Be4Te3S [Pmn21], at 300 K | ML-r2SCAN+rVV10 | 50% quantile of the κ_L-weighted phonon frequency distribution 57.5 cm-1